Estimated by a model fitted to DFT

* Ge, interstitial Co atom adjacent to an interstitial vanadium atom: surrogate HSE06 (remark: shallow levels aren't counted) transition level below conduction band (+1/0) 0.13 eV
* bixbyite Y2O3 [Ia-3], Ti hopping between interstitial positions, singly positive: ML-estimated r2SCAN migration barrier 1.99 eV
* 4H-SiC, As–Fe defect pair (AsSi–FeC): ML-predicted HSE06 binding energy (positive if they attract) (between neutral defects) 2.39 eV
* rutile SnO2 [P42/mnm], Ta hopping between interstitial positions, doubly positive: ML-estimated HSE06 migration barrier 1.58 eV
* GaP, Ca–Si defect pair (CaGa–SiGa): ML-HSE06 binding energy (positive if they attract) (Fermi level at mid-gap) 0.46 eV
* HfO2 [Pca21], S–Sn defect pair (SO–SnHf): estimated HSE06 (remark: shallow levels aren't counted) transition level above valence band (+4/+2) 1.47 eV
* bixbyite In2O3 [Ia-3], Fe on In's site next to Sc on In's site: estimated HSE06 binding energy (positive if they attract) (Fe_In(+1) + Sc_In(0) → Fe_In–Sc_In(+1)) 0.15 eV
* β-Si3N4 [P63/m], Mg–Sn defect pair (MgSi–SnSi): ML-predicted HSE06 binding energy (positive if they attract) (between neutral defects) 0.33 eV
* hexagonal La2O3, Al–Cr defect pair (Al_La–Cr_i): surrogate HSE06 binding energy (positive if they attract) (Al_La(0) + Cr_i(+4) → Al_La–Cr_i(+4)) 1.29 eV
* GaAs, Li–Si defect pair (LiGa–SiAs): ML-predicted HSE06 binding energy (positive if they attract) (between neutral defects) 0.67 eV
* ZnTe, S–N defect pair (S_Te–N_i): ML-predicted HSE06 (remark: shallow levels aren't counted) transition level above valence band (+1/0) 0.24 eV
* monoclinic ZrO2, Zn–Cr defect pair (Zn_Zr–Cr_i): estimated HSE06 binding energy (positive if they attract) (Zn_Zr(-2) + Cr_i(+3) → Zn_Zr–Cr_i(+1)) 2.43 eV
* sapphire (Al2O3), C–P defect pair (CO–PAl): surrogate HSE06 (remark: shallow levels aren't counted) transition level below conduction band (0/-2) 2.24 eV
* ZnO, As–Ni defect pair (As_Zn–Ni_i): ML-estimated HSE06 (remark: shallow levels aren't counted) transition level above valence band (+1/0) 2.5 eV
* alpha-quartz SiO2, Zn–Zn defect pair (ZnSi–ZnSi): ML-HSE06 (remark: shallow levels aren't counted) transition level above valence band (+1/0) 0.34 eV
* wurtzite GaN [P63mc], Cl on N's site next to a vacancy of Ga: ML-estimated HSE06 binding energy (positive if they attract) (Cl_N(+2) + v_Ga(-1) → Cl_N–v_Ga(+1)) 3.22 eV